These calculated values have been blurred a little, so none is exact

At the approximate HSE level, the phosphorus-hydrogen pair (P_Si–H_i) in tetragonal hafnium silicate (I41/amd, #141) (remark: some electrons of P_Si–H_i(-4) may be the host's own) shows a transition level above valence band (-2/-4) of 6.59 eV. According to approximate HSE, the sulfur-hydrogen pair (S_O–H_i) in beta-gallium(III) oxide (C2/m, #12) (remark: S_O–H_i(+5) may not be converged; the host may rearrange around S_O–H_i(+5)) has a transition level above valence band (+5/+3) of 0.82 eV. According to approximate HSE, the tungsten-hydrogen pair (W_Hf–H_i) in baddeleyite-type hafnia (remark: some electrons of W_Hf–H_i(-2) may be the host's own; some electrons of W_Hf–H_i(-3) may be the host's own) has a transition level above valence band (-2/-3) of 4.73 eV. According to approximate HSE, the carbon-sulfur pair (CB–SN) in zinc-blende boron nitride (remark: C_B–S_N can rearrange into a lower defect) has a transition level above valence band (+2/+1) of 3.6 eV.